# Properties predicted by machine learning for materials that may not exist (not first-principles results)

1. Rh5Pd3Cu3Be5 (Pn-3): ML-r2SCAN estimated band gap 0.0 eV
2. SnFe4CrCa2S11 (Pm): ML-r2SCAN+rVV10 estimated band gap 0.1 eV
3. NiCo3Nb2Mn (P3m1): ML-r2SCAN estimated band gap 0.0 eV
4. MnNaCl5 (C2/c): ML-r2SCAN+rVV10 estimated band gap 0.4 eV